Estimated by a model fitted to DFT

HfZrO4 in Pc, lutetium-carbon pair (Lu_{Zr}–C_{i}), ordered alloy
functional: ML-estimated HSE06
remark: shallow levels aren't counted
transition level above valence band (+3/0): 3.2 eV